crystal  symmetry  case  functional  surface energy [J/m²]
TiSi2  C2  (100) surface  ML-PBEsol  2.0
Al1 Cr1 O6 Pt1 (110) surface  #102  -  ML-r²SCAN  1.2
As1 Fe7 (110) surface  #225  -  ML-r²SCAN  2.0
Ca1 Cu2 (21-30) surface  #194  -  ML-r²SCAN  1.0
Ga1 La1 Mg2 O5 (011) surface  #14  -  ML-r²SCAN  1.3
Ca3 Mg3 O4 S2 (010) surface  #55  -  ML-r2SCAN+rVV10  1.2
ScGe3N5  P321  (10-10) surface  ML-r²SCAN  1.7
BaMg2Ti2O7  I4/mmm  (001) surface  ML-r²SCAN  1.0
Cu1 Mn2 Zn6 (0001) surface  #191  -  ML-r²SCAN  1.2
C2 Nb1 Ti3 (10-11) surface  #194  -  ML-r²SCAN  2.3
YB2C  Pbam  (011) surface  ML-r²SCAN  1.9
Ge5 S1 Te4 (112) surface  #139  -  ML-r2SCAN+rVV10  0.3